Surrogate-model predictions

β-Ga2O3, first-neighbour pair formed by K at an interstitial site and Fe on the Ga sublattice / ML-predicted HSE06 (remark: shallow levels aren't counted) / transition level below conduction band (+1/0) 0.99 eV
cubic Sc2O3 in Ia-3, nearest-neighbor pair of a K_i interstitial and P on the Sc site / surrogate HSE06 (remark: shallow levels aren't counted) / charge transition level (+1/-1) below the conduction band minimum 1.2 eV
4H-SiC, Al_C-B_C complex / surrogate HSE06 (remark: shallow levels aren't counted) / +1/0 level below the conduction band minimum 2.33 eV
InGaZnO4 in P2/m, Na_In-V_Ga complex, an ordered alloy / ML-estimated HSE06 (remark: shallow levels aren't counted) / distance of the 0/-1 level below the conduction band 1.94 eV
2H-WS2 in P63/mmc, nearest-neighbour pair of O substituting for S and Ba substituting for W / surrogate HSE06 (remark: shallow levels aren't counted) / depth of the -1/-2 level below the CBM 0.67 eV
rhombohedral perovskite LaAlO3, F occupying one O site immediately neighbouring Ta on the Al sublattice / ML-HSE06 (remark: shallow levels aren't counted) / depth of the +2/+1 level below the CBM 0.79 eV
HfZrO4 in Pc, B-on-Hf substitution paired with La at a site normally held by Zr at nearest-neighbour distance, an ordered alloy / estimated HSE06 (remark: shallow levels aren't counted) / charge transition level (0/-2) below the conduction band minimum 4.1 eV
alpha-quartz SiO2, nearest-neighbour configuration of the V_O defect and a single Be atom replacing Si / ML-estimated HSE06 (remark: shallow levels aren't counted) / charge transition level (0/-1) below the conduction band minimum 3.26 eV
hexagonal La2O3, substitutional arsenic on the lanthanum sublattice paired with magnesium at a lanthanum site / estimated HSE06 (remark: shallow levels aren't counted) / CBM-referenced depth of ε(+3/+1) 4.62 eV
wurtzite GaN in P63mc, vacancy on the Ga sublattice as a nearest neighbour of a single Ga vacancy / ML-HSE06 (remark: shallow levels aren't counted) / transition level below conduction band (+2/+1) 2.85 eV
β-Si3N4 in P63/m, first-neighbour pair formed by the Mn_i defect and one Si atom in place of a host N atom / ML-predicted HSE06 (remark: shallow levels aren't counted) / CBM-referenced depth of ε(+1/0) 3.03 eV
c-BN, nearest-neighbour pair of S at a site normally held by N and substitutional Ca on the B site / ML-predicted HSE06 (remark: shallow levels aren't counted) / +1/0 level below the conduction band minimum 4.89 eV